{"formula": "AuK5As2", "sg": "#194", "case": "(10-11) facet, from the bulk band edges", "xc": "ML-r2SCAN+rVV10", "electron affinity [eV]": 1.3}
{"formula": "Li3La2(BO3)3", "sg": "Amm2", "case": "(010) surface, from the bulk band edges", "xc": "ML-r2SCAN meta-GGA", "electron affinity [eV]": 1.1}